Learned estimates of DFT results for known or invented materials (not first-principles results):

monoclinic AgSr₂SbO₆ in C2/m, #12
functional: ML-r²SCAN
magnetization M: 0.000 μB per atom

monoclinic rubidium orthoborate in C2/m, #12
functional: ML-r²SCAN
wavenumber of the most intense infrared band: 1158 cm⁻¹